README: all listed values are machine-learned estimates of what the stated method would give and should not be cited as calculations or measurements. Some random noise has been added.

In the ML-predicted r2SCAN+rVV10 description of the Mg(0001)/V-ended A15-type V3Si(001) stack with 3.7e14 atoms/cm² of O between the layers (remark: this method has passed no lab check, and failed one on pairs that react), the relaxed separation work is 1.58 J/m².
The ML-predicted HSE06 value of the incremental interstitial binding energy for the vacancy-centred AsV cluster in Si after capturing a single S interstitial (remark: all defects neutral) is about 5.0 eV.
Turning to vanadium on the Ge sublattice as a nearest neighbour of Ba substituting for Ge in Ge, the ML-predicted HSE06 pair binding strength (energy by which the neutral pair lies below its separate neutral constituents) amounts to about 2.4 eV.
For reference, the ML-predicted r2SCAN relaxed work of adhesion for a layer of Pt(111) on a substrate of β-gallia-type Ga2O3(100) with Mn impurities at 2.8e14 cm⁻² sandwiched between them (remark: not checked against measurements) is 0.9 J/m².
ML-predicted HSE06 puts the pair binding strength (energy by which the neutral pair lies below its separate neutral constituents) for a defect pair in zinc-blende ZnSe with an interstitial Na atom next to Ti substituting for Zn at about 0.63 eV.
Within the ML-predicted HSE06 approximation, the neutral-pair binding energy for the Fe_i defect in the first coordination shell of an interstitial Mn atom in hafnon, HfSiO4 takes the value about 0.1 eV.
Method: ML-predicted r2SCAN+rVV10; property: separation energy per unit area (after relaxation, impurity kept on the side that minimizes the energy); structure: Cu(111) in contact with Ni2Si(210) (Co2Si structure) across an interface containing 6.4 atoms/nm² of O (remark: this method has passed no lab check, and failed one on pairs that react); value: 1.34 J/m².
